Estimates, from a fitted model

Thanks — so Si₁₃H₁₀S₂NO₂ has an ML-estimated volume per atom of 17.00 Å³, right?

Thanks — so La4Os3O4 has an ML-estimated volume per atom of 17.54 Å³, right?